Task: estimate the ML-r2SCAN result for NaLi3Be2F8 (Pmma) (at 300 K).
Answer: median free path (heat carriers) 8.0 nm

Q: What does ML-r²SCAN+rVV10 give for ordered FrTe0.25Se0.75 (Cmmm) (at a temperature of 300 K)?
A: The median free path (heat carriers) is 8.5 nm.

Q: What does ML-r2SCAN give for Sr2AuPaS5 (Cmc2_1) (at a temperature of 300 K)?
A: The median free path (heat carriers) is 11.0 nm.

Q: What does ML-r²SCAN+U give for RhTaO4 (R3m) (at 300 K)?
A: The median free path (heat carriers) is 101 nm.

Q: What does ML-r2SCAN give for Gd3SNSe2 (C2/m) (at a temperature of 300 K)?
A: The median free path (heat carriers) is 31.1 nm.

Q: What does ML-r2SCAN give for Ra7Pd(BO3)6 (R-3) (at a temperature of 300 K)?
A: The median free path (heat carriers) is 24.3 nm.

Task: estimate the ML-r2SCAN result for K2SiS4 (C2) (at a temperature of 300 K).
Answer: median free path (heat carriers) 9.1 nm

Q: What does ML-r²SCAN+rVV10 give for K3YP2 (Ibam) (at a temperature of 300 K)?
A: The median free path (heat carriers) is 10.9 nm.

Q: What does ML-r2SCAN give for SrZn4Se2O7 (Cm) (at 300 K)?
A: The median free path (heat carriers) is 10.2 nm.

Q: What does ML-r²SCAN+U give for AgScV2O7 (P-1) (at a temperature of 300 K)?
A: The median free path (heat carriers) is 2.23 nm.

Task: estimate the ML-r2SCAN result for Rb2VAs2 (Ibam) (at 300 K).
Answer: median free path (heat carriers) 11.5 nm

Task: estimate the ML-r2SCAN result for La2Pt2O7 (Fd-3m) (at a temperature of 300 K).
Answer: median free path (heat carriers) 132 nm

Task: estimate the ML-r2SCAN result for La6Y2Lu2Al3Ga3O24 (Ia-3d) (at a temperature of 300 K).
Answer: median free path (heat carriers) 69 nm

Q: What does ML-r²SCAN+U give for potassium cadmium trifluoride (C2/m) (at a temperature of 300 K)?
A: The median free path (heat carriers) is 5.1 nm.

Task: estimate the ML-r²SCAN+rVV10 result for RbTmTe2 (R-3m) (at a temperature of 300 K).
Answer: median free path (heat carriers) 18.4 nm

Q: What does ML-r²SCAN+rVV10 give for TmOBr (P4/nmm) (at 300 K)?
A: The median free path (heat carriers) is 12.8 nm.

Task: estimate the ML-r2SCAN result for Al2Si2O7 (P4_32_12) (at a temperature of 300 K).
Answer: median free path (heat carriers) 93 nm

Q: What does ML-r2SCAN give for yttrium orthotantalate (C2/c) (at a temperature of 300 K)?
A: The median free path (heat carriers) is 22.1 nm.

Q: What does ML-r²SCAN+U give for Na2O3 (P4_32_12) (at a temperature of 300 K)?
A: The median free path (heat carriers) is 10.7 nm.

Q: What does ML-r2SCAN give for Ca2AlGeN (P21/m) (at 300 K)?
A: The median free path (heat carriers) is 30.4 nm.

Task: estimate the ML-r2SCAN result for LaFeSbO (P4/nmm) (at a temperature of 300 K).
Answer: median free path (heat carriers) 26.6 nm

Q: What does ML-r2SCAN give for AlV2GaO8 (I4_1/amd) (at a temperature of 300 K)?
A: The median free path (heat carriers) is 16.2 nm.

Q: What does ML-r2SCAN give for Y3BeCrS7 (P6_3) (at a temperature of 300 K)?
A: The median free path (heat carriers) is 33.7 nm.

Task: estimate the ML-r2SCAN result for BiInSeS (R3m) (at a temperature of 300 K).
Answer: median free path (heat carriers) 7.6 nm

Q: What does ML-r²SCAN+rVV10 give for Mg2Sn2AsP3 (C2) (at 300 K)?
A: The median free path (heat carriers) is 240 nm.

Q: What does ML-r2SCAN give for K3GaSiO5 (Pna2_1) (at a temperature of 300 K)?
A: The median free path (heat carriers) is 6.4 nm.

Task: estimate the ML-r2SCAN result for NaGaSiO4 (Pnma) (at a temperature of 300 K).
Answer: median free path (heat carriers) 38 nm

Q: What does ML-r²SCAN+rVV10 give for MgZrTe3 (P21/m) (at 300 K)?
A: The median free path (heat carriers) is 27.9 nm.

Q: What does ML-r²SCAN+rVV10 give for Ba11La4Sn2Bi4Te13 (Cc) (at 300 K)?
A: The median free path (heat carriers) is 26.5 nm.

Q: What does ML-r2SCAN give for ZnHPO3 (R-3) (at 300 K)?
A: The median free path (heat carriers) is 31.4 nm.

Q: What does ML-r²SCAN+rVV10 give for Sc2GeTe4 (Fd-3m) (at a temperature of 300 K)?
A: The median free path (heat carriers) is 19.6 nm.

Task: estimate the ML-r2SCAN result for VSi3P4 (I-42m) (at 300 K).
Answer: median free path (heat carriers) 181 nm